V<sub>As</sub> in Cd<sub>2</sub>Si<sub>2</sub>AsP<sub>3</sub> (C2, #5) was studied in ML-DD-RSH-CAM (remark: further charges may be stable), where its (0/−1) defect level above the top of the valence band equals 0.83 eV. Within ML-r²SCAN+rVV10 with HSE06 band edges, V<sub>N</sub> in Sb<sub>2</sub>B<sub>3</sub>N<sub>3</sub>TeI (R32, #155) (remark: further charges may be stable) is found to have a (0/−1) defect level above the top of the valence band of 1.01 eV. The (10-10) surface plane of Cs<sub>2</sub>ZrThN<sub>2</sub> (P6<sub>3</sub>/mmc, #194) was studied in ML-PBEsol, where its work function equals 2.12 eV. Imma BaAg2(011) on P-62m Pd2Si(0001) was studied in ML-r²SCAN+rVV10 (remark: this method failed a lab check), where its work of separation equals 1.94 J/m2. Ta4AgAuS12 (Immm) was studied in ML-r²SCAN+rVV10, where its modulus of rigidity (G) equals 24.7 GPa. Within ML-RPBE, the (310) surface plane of ZnTa<sub>4</sub>Se<sub>5</sub> (I4/m, #87) is found to have a RPBE-calculated hydrogen adsorption energy ΔE_H* of -0.24 eV. glassy lanthanum silicon tantalum aluminum oxynitride (La<sub>0.47</sub>Si<sub>0.41</sub>Ta<sub>0.09</sub>Al<sub>0.03</sub>O<sub>1.419</sub>N<sub>0.25</sub>) was studied in ML-r²SCAN (remark: a learned potential made the glass), where its predicted electronic gap counting tail states equals 3.54 eV. the interface of In<sub>0.5</sub>Ga<sub>0.5</sub>As<sub>0.9375</sub>Sb<sub>0.0625</sub> with InP, strained to In<sub>0.625</sub>Ga<sub>0.375</sub>As (001) was studied in ML-HSE06 + spin-orbit coupling (remark: this method failed a lab check), where its conduction band discontinuity ΔE<sub>c</sub> (positive if higher in InP) equals 0.33 eV. The (101) surface plane of MnCo (Imma, #74) was studied in ML-r²SCAN, where its work function equals 4.12 eV. Within ML-r²SCAN on a learned potential's paths, cobalt hopping between interstitial positions in CuTi<sub>4</sub>Co<sub>3</sub> (P6<sub>3</sub>/mmc, #194) (path: the easiest) is found to have a migration energy of 0.57 eV. Within ML-r²SCAN, K3ClTeO8 (R3m) is found to have a valence-band hole effective mass of 8.8 m0. Barium vacancy (V<sub>Ba</sub>) diffusion in Ba<sub>2</sub>Ac<sub>2</sub>O<sub>5</sub> (Ima2, #46) (ion charge: 2, path: the easiest) was studied in ML-r²SCAN on a learned potential's paths, where its migration energy equals 1.18 eV. Au2Sn3 (P63/mmc) was studied in ML-r²SCAN+D4, where its modulus of rigidity (G) equals 18.1 GPa. Within ML-r²SCAN, the (010) surface plane of CoY<sub>3</sub>Hf<sub>2</sub>Ta<sub>2</sub>N<sub>10</sub> (Pm, #6) is found to have an ionization potential (IP) of 3.99 eV. La<sub>14</sub>ScMg (P4/mmm, #123) was studied in ML-r²SCAN, where its K<sub>0</sub> equals 24.8 GPa. Within ML-r²SCAN+rVV10, Ca<sub>3</sub>NI<sub>3</sub> (Pnna, #52) is found to have an electron band mass of 0.67 m0.